Surrogate-model predictions

| crystal | space group | system | theory | migration barrier [eV] |
|---|---|---|---|---|
| 3C-silicon carbide | No. 216 | Co interstitial migration, net charge 0 | ML-DFT-HSE06 | 1.77 |